Estimates only: a machine-learned model predicted what each named method would give, and no value below is a calculation or measurement. Some random noise has been added.

For reference, the ML-estimated r2SCAN relaxed work of adhesion for an interface holding Si at a coverage of 1 ML between W(110) and B-terminated W₂B(001) (remark: not checked against measurements) is about 2.4 J/m².
Note on the WN/Si(110) interface with one Pt atom in an interstitial position (remark: an idealized interface): segregation energy (minimum dopant energy over interface sites minus its energy within the semiconductor) with ML-estimated r2SCAN is -1.2 eV.
ML-estimated r2SCAN puts the interfacial work of separation (both surfaces relaxed, impurity retained by the one that binds it more strongly) for B-terminated TiB₂(0001) coated with Au(111), with H at a coverage of 3/4 ML at the boundary (remark: not checked against measurements) at about 0.43 J/m².
In the ML-estimated HSE06 description of the defect in diamond-cubic Ge (Fd-3m) made by adding one B atom in an interstitial position to a vacancy whose nearest neighbours include two Mg, the trap binding energy (last interstitial only, all species neutral, positive if trapped) is 3.1 eV.
The ML-estimated r2SCAN relaxed work of separation (cost per unit area of detaching the film, with the impurity on the more favourable face) for the Pb(001)/B-terminated NbB₂(0001) junction incorporating 6.0 Mg atoms per square nanometre (remark: not checked against measurements) is 0.8 J/m².
With the ML-estimated HSE06 functional, the pairing energy (neutral pair from neutral constituents, energy released on pairing) for Cd_Si–Mg_Si in zinc-blende SiGe (F-43m, ordered mixed crystal) works out to 0.3 eV.
Evaluating the E$_{bind}$ (neutral pair from neutral constituents, positive if bound) for the F–Ba complex ($\mathrm{F_{O}}$–$\mathrm{Ba_{Ga}}$) in beta-Ga$_{2}$O$_{3}$ (C2/m) with ML-estimated HSE06 gives 4.1 eV.
Within ML-estimated r2SCAN, the relaxed separation work for the Bi(0001)/RuB₂(110) stack with 12.9 atoms/nm² of Cl between the layers (remark: not checked against measurements) comes to 0.77 J/m².
In the case of interstitial Ti at the Si(100) face beneath a layer of a-Mg₀.₈Al₀.₂O₁.₁ (remark: an idealized interface; a learned potential made the glass), the dopant segregation energy (positive if the dopant prefers the semiconductor interior to every interface site) from ML-estimated r2SCAN is -0.8 eV.
System: Cr(110)/Y₂SiO₅(001) with 9.0e14 atoms/cm² of N between film and substrate (remark: not checked against measurements); functional: ML-estimated r2SCAN; work of separation after relaxation: about 0.8 J/m².
